Learned estimates of DFT results (not calculations).

| crystal | space group | system | theory | unrelaxed formation energy E_f [eV] |
|---|---|---|---|---|
| Ce2Ru3Ge5 | Ibam | neutral Ru vacancy (V(Ru)), Ru-rich | ML-DFT-r2SCAN | 1.81 |
| Na2MgGaF7 weberite | - | neutral Mg vacancy (V(Mg)), Mg-rich | ML-DFT-r2SCAN | 15.1 |
| Ni6Fe3S8 | R-3m | neutral Ni vacancy (V(Ni)), Ni-rich | ML-DFT-r2SCAN | 0.83 |
| Ag2MgSiTe4 | I-42m | neutral Mg vacancy (V(Mg)), Mg-rich | ML-r2SCAN+rVV10 | 3.00 |
| MnAl2O(SeO3)3 | Pmna | neutral Al vacancy, Al-rich | ML-DFT-r2SCAN | 12.8 |
| ordered In0.25Al0.75Sb | P-43m | neutral Al vacancy (V(Al)), Al-rich | ML-DFT-r2SCAN | 3.32 |
| Ga2Si2O7 | C2/m | neutral Ga vacancy (V(Ga)), Ga-rich | ML-DFT-r2SCAN | 11.7 |
| HfCu2As2 | P-3m1 | neutral Cu vacancy (V(Cu)), Cu-rich | ML-DFT-r2SCAN | 0.368 |
| CsMn(SON)3 | Pnma | neutral Cs vacancy (V(Cs)), Cs-rich | ML-DFT-r2SCAN | 4.38 |
| Ba2Au3Ga4In | P-4m2 | neutral Ga vacancy, Ga-rich | ML-DFT-r2SCAN | 1.17 |
| La3MgCo8 | R3m | neutral La vacancy, La-rich | ML-DFT-r2SCAN | 1.90 |
| Sr6HfO8 | Fm-3m | neutral Sr vacancy (V(Sr)), Sr-rich | ML-DFT-r2SCAN | 9.4 |
| TiTe2 | R-3m | neutral Te vacancy (V(Te)), Te-rich | ML-r2SCAN+rVV10 | 2.53 |
| MoPd2 | Immm | neutral Mo vacancy, Mo-rich | ML-DFT-r2SCAN | 2.16 |
| Sr3Te5 | Cmcm | neutral Te vacancy (V(Te)), Te-rich | ML-DFT-r2SCAN | 1.00 |
| TlNbOBr2Cl2 | C2 | neutral Tl vacancy (V(Tl)), Tl-rich | ML-r2SCAN+rVV10 | 3.07 |